Estimates from a network trained on simulations for real and hypothetical materials (not first-principles results)

Na2TiO3 (R-3c) was studied in ML-HSE06 (remark: without LO-TO splitting), where its highest Γ-point phonon frequency equals 771 cm^-1.

Within ML-r2SCAN+rVV10 with HSE06 band edges, a film of Si2N2O(110) on Al4C3(0001) is found to have a valence band offset ΔE_v (positive if lower in Al4C3) of -1.86 eV.

Within ML-r²SCAN, Ta3GaC (Cmcm) is found to have a r2SCAN plasma frequency of 3.48 eV.

Y8Ni2Se (C2/m) was studied in ML-r²SCAN, where its G equals 23.5 GPa.

Nb3Au/AlSb(001) was studied in ML-r2SCAN with HSE06 band edges (remark: this method failed a lab check), where its φ_Bn equals 0.99 eV.

the a-SiO2/a-HfO2 interface with V–Sm oxide interlayer (cation ratio 75:25) was studied in ML-r²SCAN (remark: a learned potential made the glass; this method failed a lab check; the HfO2 is largely crystalline), where its ΔV_th equals -0.259 V.

AuSn4(010) on top of SrO(100) was studied in ML-r2SCAN+rVV10 (remark: this method failed a lab check), where its W_sep equals 0.67 J/m^2.

Within ML-r2SCAN+rVV10, tetragonal Sc4Ta2N7 (I4/mmm) is found to have a G of 161 GPa.

amorphous Si31Se69 (at.%) was studied in ML-r2SCAN+D3 (remark: a learned potential made the glass), where its predicted band gap E_g excluding band-tail states equals 2.38 eV.

Li diffusing interstitially in tetragonal RbLiTe (P4/nmm) (ion charge: 1, path: the easiest) was studied in ML-HSE06 on a learned potential's paths, where its E_m equals 0.31 eV.

a Mo(110)/TiO2-terminated SrTiO3(001) stack was studied in ML-r2SCAN+rVV10 with HSE06 band edges, where its φ_Bn equals 0.12 eV.

Within ML-r2SCAN with HSE06 band edges, a W atom occupying a Ta lattice site in monoclinic InTaO4 (P2/c) (remark: further charges may be stable) is found to have an E(0/−) - E_VBM of 4.60 eV.

Within ML-r²SCAN, tetragonal Sr4Y5MgRh6 (P4/mmm) is found to have a bulk elastic modulus of 48.0 GPa.

Within ML-r²SCAN, cubic Mg4Ti9Fe16Pt3 (Im-3m) is found to have a formation enthalpy of -0.17 eV per atom.

tetragonal SrYbH2Cl2 (P4mm) was studied in ML-r2SCAN+rVV10, where its CBM effective mass equals 0.60 m_0.

Within ML-HSE06 + SOC, the Si0.65625Ge0.21875Sn0.125/Ge heterojunction, strained to AlAs0.5625Sb0.4375 (001) (remark: this method failed a lab check) is found to have a valence band offset ΔE_v (positive if lower in Ge) of -0.32 eV.

Within ML-r2SCAN+rVV10, triclinic TaTiSnTe2S2 (P-1) is found to have a plasma frequency of 2.42 eV.

Within ML-r²SCAN, the (103) surface of BaPt2As2 (I4/mmm) is found to have an electron work function of 3.66 eV.

Mg3P2O8 (R-3m) was studied in ML-r²SCAN, where its hole effective mass equals 3.01 m_0.

monoclinic MgVF6 (C2) was studied in ML-r2SCAN+U (remark: without LO-TO splitting), where its highest Γ-point phonon frequency equals 677 cm^-1.

amorphous Si48Al35Y17 oxynitride with 29% N was studied in an ML model of a learned potential, where its mass density (ρ) equals 3.26 g/cm^3.

An isolated La solute atom in fcc Co was studied in ML-r²SCAN, where its solution energy relative to the elemental solute equals 3.51 eV.

Within ML-HSE06 + SOC, the InxGa1−xAs (x = 0.25)/Si1−xGex (x = 0.25) heterojunction, strained to Ge (110) (remark: this method failed a lab check) is found to have a conduction band offset ΔE_c (positive if lower in In0.25Ga0.75As) of -0.09 eV.

amorphous Ge22Te20Se58 (at.%) was studied in ML-r2SCAN+rVV10 (remark: a learned potential made the glass), where its formation energy equals -0.10 eV per atom.